Machine-learning estimates, not calculations

We ran ML-r2SCAN+rVV10 on the Ta₂Ni (101) [I4/mcm]/titanium diselenide (0001) [P-3m1] interface and found that its work of separation (WoS) is 2.3 J/m2.

We ran ML-r2SCAN+rVV10 on Al(001) on TiSi2(010) (C54 structure) (remark: this method has passed no lab check, and failed one on pairs that react) and found that its interfacial cleavage energy is 2.6 J/m2.

When the protactinium (101) [I4/mmm]/yttrium phosphide (100) [Fm-3m] interface is calculated with ML-r2SCAN+rVV10, the work of separation (WoS) is 1.9 J/m2.

We ran ML-r2SCAN+rVV10 on the MgSe₂ (100) [Pa-3]/potassium bromide (100) [Fm-3m] interface and found that its work of separation (WoS) is 0.4 J/m2.

When Fm-3m TiN(100) on F-43m YNiSb(100) is calculated with ML-r2SCAN+rVV10 (remark: this method failed a lab check: work of separation), the work of separation (WoS) is 1.5 J/m2.

When the Nb₃B₄ (001) [Immm]/thulium (0001) [P6₃/mmc] interface is calculated with ML-r2SCAN+rVV10, the work of separation (WoS) is 3.6 J/m2.

We ran ML-r2SCAN+rVV10 on the indium (001) [I4/mmm]/rhodium(III) oxide (100) [Pbcn] interface (remark: this method failed a lab check: work of separation) and found that its work of separation (WoS) is 2.1 J/m2.

When the iron (100) [Im-3m]/Mn₅Ge₃ (10-10) [P6₃/mcm] interface is calculated with ML-r2SCAN+rVV10, the work of separation (WoS) is 3.3 J/m2.

When the VRh₃ (100) [Pm-3m]/TaIr₃ (100) [Pm-3m] interface is calculated with ML-r2SCAN+rVV10, the work of separation (WoS) is 7.1 J/m2.

When the Hf₃AlN (001) [Cmcm]/gallium selenide (0001) [P6₃/mmc] interface is calculated with ML-r2SCAN+rVV10 (remark: this method failed a lab check: work of separation), the work of separation (WoS) is 1.2 J/m2.

We ran ML-r2SCAN+rVV10 on P63/mmc Co(10-11) on Fmmm Cs2P3(001) (remark: this method failed a lab check: work of separation) and found that its work of separation (WoS) is 0.4 J/m2.

When Fm-3m RbCl(100) on F-43m Li2AgSb(100) is calculated with ML-r2SCAN+rVV10, the work of separation (WoS) is 0.5 J/m2.

We ran ML-r2SCAN+rVV10 on the diplatinum silicide (100) [I4/mmm]/beryllium fluoride (10-10) [P3₁21] interface (remark: this method failed a lab check: work of separation) and found that its work of separation (WoS) is 0.4 J/m2.

When the thorium oxysulfide (001) [P4/nmm]/nickel fluoride (110) [P4₂/mnm] interface is calculated with ML-r2SCAN+rVV10, the work of separation (WoS) is 0.6 J/m2.

When the copper germanide (100) [Pmmn]/tungsten (110) [Im-3m] interface is calculated with ML-r2SCAN+rVV10, the work of separation (WoS) is 3.9 J/m2.

When P6/mmm YSi2(10-11) on F-43m TbNiSb(110) is calculated with ML-r2SCAN+rVV10 (remark: this method failed a lab check: work of separation), the work of separation (WoS) is 1.8 J/m2.

When Ba(110) on Ti-ended CaTiO3(010) (orthorhombic perovskite structure) is calculated with ML-r2SCAN+rVV10 (remark: this method failed a lab check: a work of adhesion's change between two substrates), the interfacial cleavage energy is 1.6 J/m2.

We ran ML-r2SCAN+rVV10 on the ruthenium (10-10) [P6₃/mmc]/BaAl₂Te₄ (100) [P4/nbm] interface (remark: this method failed a lab check: work of separation) and found that its work of separation (WoS) is 2.1 J/m2.

When the titanium (0001) [P6₃/mmc]/Cu₂SnTe₃ (101) [Imm2] interface is calculated with ML-r2SCAN+rVV10, the work of separation (WoS) is 2.6 J/m2.

We ran ML-r2SCAN+rVV10 on Pm-3m SrHg(100) on R-3m NaYS2(0001) (remark: this method failed a lab check: work of separation) and found that its work of separation (WoS) is 0.6 J/m2.

We ran ML-r2SCAN+rVV10 on the LaRh₂ (100) [Fd-3m]/yttrium disilicide (001) [I4₁/amd] interface and found that its work of separation (WoS) is 4 J/m2.

When the lanthanum (0001) [P6₃/mmc]/PrMg (111) [Pm-3m] interface is calculated with ML-r2SCAN+rVV10, the work of separation (WoS) is 1.7 J/m2.

When the interface between titanium (0001) and tungsten disilicide (001) is calculated with ML-r2SCAN+rVV10 (remark: this method has passed no lab check, and failed one on pairs that react), the interfacial cleavage energy is 4.6 J/m2.

We ran ML-r2SCAN+rVV10 on R-3m RbLuSe2(0001) on I41/a BaMoO4(112) and found that its work of separation (WoS) is 0.3 J/m2.